Estimated by a model fitted to DFT

LiO(10-10) with a Co₂B(101) overlayer
functional: estimated r²SCAN+rVV10
remark: this method failed a lab check: work of separation
work of interfacial separation: 1 J/m²

CaI₂(0001) with a SrAu₂O₄(110) overlayer
functional: estimated r²SCAN+rVV10
work of interfacial separation: 0.51 J/m²

BiI₃(01-12) with a SrZn₂As₂(0001) overlayer
functional: estimated r²SCAN+rVV10
work of interfacial separation: 0.41 J/m²

CuInTe₂(110) with a Sr₂NI(10-14) overlayer
functional: estimated r²SCAN+rVV10
work of interfacial separation: 0.62 J/m²